Task: estimate the ML-r2SCAN+U result for Ba₁₂SrNi₇O₂₀ [R3̄].
Answer: mh 16 m_0

Task: estimate the ML-r2SCAN, averaged at 300 K, over all directions result for Ga₂MoO₆ [P6₃/mmc].
Answer: ⟨mh*⟩ 2.2 m_0